Calculated results with some random noise added

{"formula": "monoclinic HfO2", "sg": "P21/c", "case": "Zr on Hf's site next to Zr on Hf's site", "xc": "approximate HSE06", "pair binding energy (n-type limit, EF = Ec, isolated defects minus complex) [eV]": -0.28}
{"formula": "alpha-Al2O3", "case": "Zr-for-Al substitution adjacent to a N-for-O substitution", "xc": "approximate HSE06", "charge-state transition level (0/+) under the CBM [eV]": 6.08}
{"formula": "w-AlN", "case": "Ti-for-Al substitution adjacent to a S-for-N substitution", "xc": "approximate HSE06", "remark": "at or just beyond a band edge in HSE06", "charge-state transition level (-/0) referenced to the VBM [eV]": 6.16}
{"formula": "4H-SiC", "sg": "P6_3mc", "case": "Sc-for-Si substitution adjacent to a B-for-Si substitution", "xc": "approximate HSE06", "pair binding energy (B_Si^{-} + Sc_Si^{-} → (B_Si–Sc_Si)^{2-}, isolated defects minus complex) [eV]": -0.66}
{"formula": "C", "sg": "Fd-3m", "case": "substitutional Sn atom adjacent to a substitutional S atom", "xc": "approximate HSE06", "remark": "S_C–Sn_C(0) has rearranged away from the named sites; the host may rearrange around S_C–Sn_C(0); S_C–Sn_C(0) may not be converged", "charge-state transition level (0/+) referenced to the VBM [eV]": 3.25}